Machine-learning estimates, not calculations

{"formula": "cubic Cu(100) on triclinic Te3SeO8(001)", "xc": "estimated r²SCAN+rVV10", "remark": "this method failed a lab check: work of separation", "interface separation energy [J/m²]": 0.66}
{"formula": "cubic ErSb(100) on trigonal IrGe4(10-11)", "xc": "estimated r²SCAN+rVV10", "interface separation energy [J/m²]": 1.47}
{"formula": "cubic InTe(100) on tetragonal CdSnAs2(110)", "xc": "estimated r²SCAN+rVV10", "remark": "this method failed a lab check: work of separation", "interface separation energy [J/m²]": 0.62}
{"formula": "hexagonal Cd(10-10) on hexagonal AlN(0001)A", "xc": "estimated r²SCAN+rVV10", "remark": "this method failed a lab check: work of separation", "interface separation energy [J/m²]": 2.03}
{"formula": "rhombohedral Y2C(10-14) on trigonal Er2O2Se(01-11)", "xc": "estimated r²SCAN+rVV10", "remark": "this method failed a lab check: work of separation", "interface separation energy [J/m²]": 1.74}
{"formula": "cubic ScPt(110) on cubic Ir(110)", "xc": "estimated r²SCAN+rVV10", "interface separation energy [J/m²]": 4.6}
{"formula": "Pm-3m ScRh3(111) on P-3m1 Ho2O2Se(0001)", "xc": "estimated r²SCAN+rVV10", "remark": "this method failed a lab check: work of separation", "interface separation energy [J/m²]": 1.83}
{"formula": "Cd(0001)–β-silicon nitride-structured Si3N4(0001) interface", "xc": "estimated r²SCAN+rVV10", "remark": "this method failed its lab check", "work of interfacial separation per unit area [J/m²]": 0.94}
{"formula": "cubic NbC(100) on cubic CsHgF3(110)", "xc": "estimated r²SCAN+rVV10", "remark": "this method failed a lab check: work of separation", "interface separation energy [J/m²]": 1.63}
{"formula": "P42/mnm IrO2(101) on P-6m2 MoP(0001)", "xc": "estimated r²SCAN+rVV10", "interface separation energy [J/m²]": 4.95}
{"formula": "cubic MgAg(110) on cubic ZrW2(110)", "xc": "estimated r²SCAN+rVV10", "interface separation energy [J/m²]": 2.94}
{"formula": "cubic GaN(111)B on 4H SiC(0001)B", "xc": "estimated r²SCAN+rVV10", "interface separation energy [J/m²]": 4.02}
{"formula": "Ca(001)–C-terminated WC(0001) interface", "xc": "estimated r²SCAN+rVV10", "remark": "this method has passed no lab check, and failed one on pairs that react", "work of interfacial separation per unit area [J/m²]": 3.63}
{"formula": "Pbcn V2C(110) on Im-3m Li(100)", "xc": "estimated r²SCAN+rVV10", "interface separation energy [J/m²]": 2.08}
{"formula": "cubic SrTl(111) on trigonal Ti3O(0001)", "xc": "estimated r²SCAN+rVV10", "interface separation energy [J/m²]": 2.42}
{"formula": "P-3m1 CaO2H2(0001) on P63mc CdSe(10-10)", "xc": "estimated r²SCAN+rVV10", "interface separation energy [J/m²]": 0.27}